ThNiSn(110) grown on MoSe$_{2}$(0001) by ML-r²SCAN+rVV10 with HSE06 band edges -> VBM of ThNiSn relative to MoSe$_{2}$ 0.73 eV
Bi$_{2}$O$_{2}$S(021) grown on SrS(100) by ML-r²SCAN+rVV10 with HSE06 band edges -> VBM of Bi$_{2}$O$_{2}$S relative to SrS 0.15 eV
I-42d CuGaS2(110) on F-43m InAs(100) by ML-r²SCAN+rVV10 with HSE06 band edges -> VBM of CuGaS$_{2}$ relative to InAs -0.55 eV
Fd-3m MgAl2O4(100) on Pnma Tl2BeF4(100) by ML-r²SCAN+rVV10 with HSE06 band edges -> VBM of MgAl$_{2}$O$_{4}$ relative to Tl$_{2}$BeF$_{4}$ -0.53 eV
Fm-3m CaS(100) on P-421m BaS3(100) by ML-r²SCAN+rVV10 with HSE06 band edges -> VBM of CaS relative to BaS$_{3}$ -0.01 eV
CuAlS$_{2}$(110) grown on TmN(100) by ML-r²SCAN+rVV10 with HSE06 band edges (remark: 4f levels left out) -> VBM of CuAlS$_{2}$ relative to TmN -0.44 eV
Mg$_{2}$Ge(111) grown on RuSi(100) by ML-r²SCAN+rVV10 with HSE06 band edges -> VBM of Mg$_{2}$Ge relative to RuSi -0.05 eV
I-42d AgAlTe2(101) on Fm-3m SrSe(100) by ML-r²SCAN+rVV10 with HSE06 band edges -> VBM of AgAlTe$_{2}$ relative to SrSe 0.58 eV
CaPtF$_{6}$(01$\bar{1}$2) grown on ZnAl$_{2}$Se$_{4}$(100) by ML-r²SCAN+rVV10 with HSE06 band edges -> VBM of CaPtF$_{6}$ relative to ZnAl$_{2}$Se$_{4}$ -2.50 eV
Sr$_{3}$SiO$_{5}$(110) grown on NbRuSb(100), lattice match 2 by ML-r²SCAN+rVV10 with HSE06 band edges -> VBM of Sr$_{3}$SiO$_{5}$ relative to NbRuSb -2.17 eV
Si(110) grown on rhombohedral MoS$_{2}$(0001) by ML-r²SCAN+rVV10 with HSE06 band edges -> VBM of Si relative to MoS$_{2}$ 0.09 eV
trigonal GeO$_{2}$(10$\bar{1}$0) grown on ZrCl$_{2}$(0001) by ML-r²SCAN+rVV10 with HSE06 band edges -> VBM of GeO$_{2}$ relative to ZrCl$_{2}$ -4.42 eV
AgLaOS(001) grown on PbZrO$_{3}$(100) by ML-r²SCAN+rVV10 with HSE06 band edges -> VBM of AgLaOS relative to PbZrO$_{3}$ 0.54 eV
hexagonal CdS(10$\bar{1}$0) grown on Cu$_{3}$PSe$_{4}$(010), lattice match 2 by ML-r²SCAN+rVV10 with HSE06 band edges -> VBM of CdS relative to Cu$_{3}$PSe$_{4}$ -1.07 eV
MgMoO$_{4}$(110) grown on hexagonal MoTe$_{2}$(0001), lattice match 2 by ML-r²SCAN+rVV10 with HSE06 band edges -> VBM of MgMoO$_{4}$ relative to MoTe$_{2}$ -2.81 eV
HfO$_{2}$(011) (Pbca) grown on K$_{2}$HgO$_{2}$(001) by ML-r²SCAN+rVV10 with HSE06 band edges -> VBM of HfO$_{2}$ relative to K$_{2}$HgO$_{2}$ -0.34 eV